# Predictions of a model fitted to DFT (not simulated directly)

formula	space group	functional	result
Na3Sc2B3O9	C2/c, #15	ML-r2SCAN+SOC	conduction band spin-splitting energy 0.0 meV
TiV2Ge4Sb2	C2	ML-r²SCAN	633 nm reflectance 55.3 %
SnAgFe2	Pmma, #51	ML-r²SCAN	DOS at the Fermi level 0.475 per eV per atom
SnGaPt6	C2/m, #12	ML-r²SCAN	absorption cross section per particle volume (C_abs/V) for a small sphere immersed in water, 700 to 1350 nm 3.78 μm²/μm³